Surrogate-model predictions for real and hypothetical materials (not calculations):

According to an ML model of the study of a defect (r²SCAN+rVV10, against HSE06's band edges), interstitial Co in Sr3PdAs2 (Pnma) (remark: further charges may be stable) has a defect formation energy for a midgap Fermi level, minimized over the allowed atomic chemical potentials of 1.90 eV. At the ML-r²SCAN+rVV10 level, ZnScCrS4 (Imma) (temperature: 300 K) shows a κ_lat without phonon-isotope scattering of 12.6 W/m-K. At the ML-r²SCAN level, LaSc3Se6 (P21/m) (at 300 K) shows a κ_lat without phonon-isotope scattering of 2.16 W/m-K. At the ML-r²SCAN level, PrNdCo2SnGe (Amm2) shows a K_0 of 78 GPa. At the ML-r²SCAN level, Tl2Mg4O6(SnO3) (Cm) shows an average electron effective mass of 0.32 mₑ. According to ML-r²SCAN+rVV10 with HSE06 band edges, a film of fcc Au(100) on orthorhombic BaSi2O5(100) (remark: this method failed a lab check) has an n-type SBH of 4.55 eV. At the ML-r²SCAN level, the (102) facet of Ag2BaS2 (I4/mmm) shows a surface formation energy of 0.46 J/m². At the ML-r²SCAN level, Na2MgV2O7 (P-42_1m) shows a predicted energy gap of 3.91 eV.